Machine-learning estimates, not calculations

surrogate r²SCAN+rVV10 gives BiGaO₃(100)/TiO₂(101) [I4₁/amd] a work of separation of 1.15 J/m².
surrogate r²SCAN+rVV10 predicts that Nb₂B₃(010)/CoSi₂(110) has a work of separation of 4.28 J/m².